A fitted model's guesses for possibly hypothetical materials (not first-principles results).

We ran ML-r2SCAN+rVV10 shifted to the HSE06 gap on C28H24CoN6S8 in P-1, No. 2 and found that its direct-transition absorption onset at α = 10 × 10⁴ cm⁻¹ is 2.54 eV.
When Nd2CuSi3 in Fmmm, No. 69 is calculated with ML-r2SCAN, the intensity reflection coefficient at 633 nm is 51.1 %.